# Properties predicted by machine learning (not first-principles results)

We ran ML-r²SCAN+rVV10 shifted to the HSE06 gap on C5H6P2O2 in #72 and found that its refractive index at 589 nm is 1.81.
When MgAl2Br8 in C2/m is calculated with ML-r²SCAN+rVV10, the formation energy with spin-orbit coupling is -1.36 eV/atom.